# A fitted model's guesses for real and hypothetical materials

- ErNi2ScO5 (Pbam, no. 55): ML-r2SCAN+U (remark: 4f moments left out) net moment 0.000 μB/atom
- Y2RhAu (Amm2, no. 38): ML-r2SCAN meta-GGA reflectance (650 nm) 54.3 %